Estimated by a model fitted to DFT

zinc blende Si<sub>0.5</sub>Ge<sub>0.5</sub>, Bi<sub>Ge</sub>-As<sub>Si</sub> associate, an ordered alloy by ML-hybrid DFT (HSE06) => complex binding energy (isolated defects minus complex) for As<sub>Si</sub> (q = +1) + Bi<sub>Ge</sub> (q = +1) + 2 e⁻ → (As<sub>Si</sub>-Bi<sub>Ge</sub>) (q = 0) 0.37 eV
zinc-blende ZnS (F-43m), Cl on S's site next to Mg on Zn's site by estimated hybrid DFT (HSE06) => complex binding energy (isolated defects minus complex) for neutral defects 0.2 eV
cassiterite (SnO<sub>2</sub>), Li<sub>Sn</sub>-Ga<sub>Sn</sub> associate by ML-estimated hybrid DFT (HSE06) => complex binding energy (isolated defects minus complex) for Ga<sub>Sn</sub> (q = -1) + Li<sub>Sn</sub> (q = -2) → (Ga<sub>Sn</sub>-Li<sub>Sn</sub>) (q = -3) -0.23 eV
tetragonal ZrSiO<sub>4</sub> (I4<sub>1</sub>/amd, tetragonal), K<sub>i</sub>-La<sub>Si</sub> associate by surrogate hybrid DFT (HSE06) => complex binding energy (isolated defects minus complex) for La<sub>Si</sub> (q = +1) + K<sub>i</sub> (q = +1) → (La<sub>Si</sub>-K<sub>i</sub>) (q = +2) 0.25 eV
InGaZnO4 (P2/m), Cd on In's site next to Zr on Zn's site, an ordered alloy by estimated hybrid DFT (HSE06) => complex binding energy (isolated defects minus complex) for neutral defects 3.12 eV
anatase TiO<sub>2</sub>, O<sub>i</sub>-Ti<sub>O</sub> associate by ML-predicted hybrid DFT (HSE06) => complex binding energy (isolated defects minus complex) for Ti<sub>O</sub> (q = +4) + O<sub>i</sub> (q = -2) → (Ti<sub>O</sub>-O<sub>i</sub>) (q = +2) 2.34 eV
monoclinic ZrO2 (P21/c), C on Zr's site next to Y on Zr's site by ML-predicted hybrid DFT (HSE06) => complex binding energy (isolated defects minus complex) for C<sub>Zr</sub> (q = +3) + Y<sub>Zr</sub> (q = 0) → (C<sub>Zr</sub>-Y<sub>Zr</sub>) (q = +3) 0.97 eV
cubic BAs (F-43m), As on B's site next to Zr on B's site by surrogate hybrid DFT (HSE06) => complex binding energy (isolated defects minus complex) for neutral defects 0.24 eV
quartz (SiO<sub>2</sub>) (P3<sub>2</sub>21, trigonal), N<sub>i</sub>-S<sub>O</sub> associate by ML-hybrid DFT (HSE06) => complex binding energy (isolated defects minus complex) for neutral defects 0.66 eV
cubic diamond (C), Ga<sub>C</sub>-As<sub>C</sub> associate by ML-estimated hybrid DFT (HSE06) => complex binding energy (isolated defects minus complex) for As<sub>C</sub> (q = +1) + Ga<sub>C</sub> (q = 0) → (As<sub>C</sub>-Ga<sub>C</sub>) (q = +1) -0.23 eV
CuAu-I ordered In<sub>0.5</sub>Ga<sub>0.5</sub>As (P-4m2, tetragonal), Zr<sub>In</sub>-Mg<sub>In</sub> associate, an ordered alloy by ML-hybrid DFT (HSE06) => complex binding energy (isolated defects minus complex) for neutral defects 0.88 eV
baddeleyite-type HfO<sub>2</sub>, Mn<sub>i</sub>-Al<sub>Hf</sub> associate by ML-predicted hybrid DFT (HSE06) => complex binding energy (isolated defects minus complex) for Al<sub>Hf</sub> (q = 0) + Mn<sub>i</sub> (q = +4) → (Al<sub>Hf</sub>-Mn<sub>i</sub>) (q = +4) 2.24 eV
AlN, Sr<sub>Al</sub>-Fe<sub>Al</sub> associate by surrogate hybrid DFT (HSE06) => complex binding energy (isolated defects minus complex) for Fe<sub>Al</sub> (q = 0) + Sr<sub>Al</sub> (q = -1) → (Fe<sub>Al</sub>-Sr<sub>Al</sub>) (q = -1) 0.24 eV
α-Al<sub>2</sub>O<sub>3</sub> (R-3c, rhombohedral), Ca<sub>Al</sub>-Be<sub>Al</sub> associate by ML-estimated hybrid DFT (HSE06) => complex binding energy (isolated defects minus complex) for neutral defects 1.14 eV
cubic Sc2O3 (Ia-3), Mg on Sc's site next to Nb on Sc's site by ML-hybrid DFT (HSE06) => complex binding energy (isolated defects minus complex) for Mg<sub>Sc</sub> (q = -1) + Nb<sub>Sc</sub> (q = 0) → (Mg<sub>Sc</sub>-Nb<sub>Sc</sub>) (q = -1) 0.09 eV
orthorhombic Si<sub>2</sub>N<sub>2</sub>O (Cmc2<sub>1</sub>, orthorhombic), Na<sub>i</sub>-P<sub>N</sub> associate by ML-predicted hybrid DFT (HSE06) => complex binding energy (isolated defects minus complex) for neutral defects 0.73 eV